Machine-learning estimates for possibly hypothetical materials

Ga3Ni3ZrSc2 (Amm2) by ML-r2SCAN => L* (CIELAB colour) 79.3
Cu2MgP2 (P-3m1) by ML-r2SCAN => L* (CIELAB colour) 69.8
TiMnGa3Te4Se (Cmc21) by ML-r2SCAN+rVV10 => L* (CIELAB colour) 66.1
ZnMgLaSr (P4mm) by ML-r2SCAN => L* (CIELAB colour) 82.4
TiInO2 (R-3m) by ML-r2SCAN => L* (CIELAB colour) 84.9
Hf2WPd (P4/mmm) by ML-r2SCAN => L* (CIELAB colour) 78.1
FeZnY (C2/m) by ML-r2SCAN => L* (CIELAB colour) 78.3
Sn3Ga10Zr2Ca3 (Pnma) by ML-r2SCAN => L* (CIELAB colour) 82.2
SnGe5S (P4/mmm) by ML-r2SCAN => L* (CIELAB colour) 76.2
Ni9Nb2B6 (I-4) by ML-r2SCAN => L* (CIELAB colour) 77.7
Pt4RuTa5 (P4/mmm) by ML-r2SCAN => L* (CIELAB colour) 81.1
MnCrPrC2 (I-4m2) by ML-r2SCAN => L* (CIELAB colour) 74.0
Sn3AlCr2Zr2 (Cm) by ML-r2SCAN => L* (CIELAB colour) 76.7
W6CBi (R-3) by ML-r2SCAN => L* (CIELAB colour) 79.2
Au9Sn4Fe8Ga3 (Cmcm) by ML-r2SCAN => L* (CIELAB colour) 82.1
RuCu7Ga2Y2Sr (P-3m1) by ML-r2SCAN => L* (CIELAB colour) 80.8